Machine-learning estimates, not calculations

Calculations on the nitrogen-fluorine pair (Nᵢ–F_O) in o-HfO₂ (Pca2₁) with ML-HSE yield a binding energy (positive if they attract) (F_O(+1) + N_i(+1) → F_O–N_i(+2)) of 0.01 eV.